A fitted model's guesses for real and hypothetical materials:

| formula | space group | case | functional | remark | result |
|---|---|---|---|---|---|
| Ta4NbW5 | Cmmm | (201) surface | ML-r²SCAN | - | work function 4.77 eV |
| Ni3InGa2 | P6/mmm, #191 | - | ML-r²SCAN | - | intrinsic resistivity at 300 K 8.3 μΩ-cm |
| SnTe2 | I-42d, #122 | - | ML-r2SCAN+rVV10 | - | isotopically pure average lattice thermal conductivity at room temperature (r2SCAN, BTE) 0.90 W m-1 K-1 |
| Bi31MoAs16S32 | Pm, #6 | - | ML-r2SCAN+rVV10 | - | predicted E_gap 0.36 eV |
| a-Al0.42Hf0.37Si0.21O0.72N0.72 | - | - | ML-r2SCAN+rVV10 | a learned potential made the glass | material density 6.05 g/cm3 |
| ZrMo2 deposited on InP(100) | - | - | ML-r²SCAN | - | interface energy per unit area -0.45 J/m^2 |
| (101)-oriented BeGaLu2CN5 surface | C2221, #20 | - | ML-r²SCAN | - | IP 4.67 eV |
| Au(001) bonded to BaWO4(101) (scheelite structure) | - | - | ML-r2SCAN+rVV10 with HSE06 band edges | - | n-type SBH 3.65 eV |
| Ag3TaS4 | P-43m | interstitial H | an ML model of the study of a defect (r2SCAN, against HSE06's band edges) | further charges may be stable | mid-gap defect formation energy in the most favourable chemical-potential limit 2.31 eV |
| (113)-oriented Cs4GeTe6 surface | P-4m2, #115 | - | ML-r2SCAN+rVV10 | - | surface energy per unit area 0.26 J/m^2 |
| SrPbPt2O6 | P21/m, #11 | - | ML-HSE06 | - | predicted E_gap 2.44 eV |
| a-Ge20Si8As41Te26Se5 (at.%) | - | - | ML-HSE06 | a learned potential made the glass | predicted energy gap excluding band tails 1.51 eV |
| ScAl3N4(010) [Cm] [wurtzite (11-20)]/Cu3TaSe4(110) [P-43m] | - | - | ML-r2SCAN+rVV10 with HSE06 band edges | - | VBO (ScAl3N4 − Cu3TaSe4) -1.11 eV |
| Cd0.75Zn0.25Se/Hg0.5Zn0.0625Mg0.4375Se heterostructure on a (001) Zn0.625Cd0.375Se substrate | - | - | ML-HSE06 with spin–orbit coupling | this method failed a lab check | CBO (Hg0.5Zn0.0625Mg0.4375Se − Zn0.25Cd0.75Se) -0.25 eV |
| a-Ge32As11Te57 (at.%) | - | - | an ML model of a learned potential | - | mass density ρ_m 5.26 g/cm3 |
| Ti2Be2Si3Mo3Rh | P-3m1, #164 | - | ML-r²SCAN | - | formation energy -0.57 eV atom⁻¹ |
| a-B0.66Ba0.24Y0.1O1.07N0.2 | - | - | ML-r2SCAN+rVV10 | a learned potential made the glass | E_form -2.61 eV atom⁻¹ |
| SrSnO3/Bi0.5Y0.5ScO3 heterostructure on a (001) SrTiO3 substrate | - | - | an ML model of a dielectric-dependent hybrid with spin–orbit coupling | this method failed a lab check | CBO (Y0.5Bi0.5ScO3 − SrSnO3) 1.29 eV |
| (101)-oriented MnBe3 surface | I4/mmm, #139 | - | ML-r²SCAN | - | work function 4.43 eV |
| (210)-oriented NaBaScTeO6 surface | F-43m, #216 | - | ML-r²SCAN | - | surface energy per unit area 1.33 J/m^2 |
| Rb3Bi7S9Te3 | P63 | - | ML-r²SCAN | - | electronic dielectric permittivity ε_el (r2SCAN meta-GGA) 9.7 |
| La6TeO12 | C2/m, #12 | - | ML-HSE06 | - | predicted E_gap 4.61 eV |
| Ga0.875In0.125As/In0.6875Al0.25Ga0.0625As0.9375Sb0.0625 heterostructure on a (001) CdSe substrate | - | - | ML-HSE06 with spin–orbit coupling | this method failed a lab check | VBO (In0.125Ga0.875As − In0.6875Al0.25Ga0.0625As0.9375Sb0.0625) 0.26 eV |
| ZnAl2S4 | Pm | temperature: 300 | ML-r²SCAN | - | isotopically pure average lattice thermal conductivity at room temperature (r2SCAN, BTE) 11.4 W m-1 K-1 |
| La7Pd5In6Zr3 | P-6 | - | ML-r²SCAN | - | predicted E_gap 0.00 eV |
| Sr3CuIrO6 | C2/c | at 300 K | ML-r²SCAN | - | κ_lat without phonon-isotope scattering 4.5 W m-1 K-1 |
| Ca | Im-3m | dilute V solute | ML-r²SCAN | - | solution energy E_sol (elemental solute reference) 1.24 eV |
| a-Al2O3–MgO–SiO2–TiO2 (30.7 mol% Al2O3, 49.7 mol% MgO, 13.1 mol% SiO2, 6.5 mol% TiO2) | - | - | ML-r²SCAN | a learned potential made the glass | predicted band gap (tail states included) 3.52 eV |
| CsF(100) [Fm-3m]/Ba5Sb4(100) [Cmce] stack | - | - | ML-r2SCAN+rVV10 | this method failed a lab check | W_sep 0.35 J/m^2 |
| Na3Mg3SbAs2 | Imm2, #44 | - | ML-HSE06 | - | predicted E_gap 1.67 eV |
| RbBCl3 | Pnnm, #58 | - | ML-r2SCAN+rVV10 | - | hole mass 4.8 m_0 |
| RbPuV2O8 | C2/m, #12 | - | ML-HSE06 | - | predicted E_gap 2.74 eV |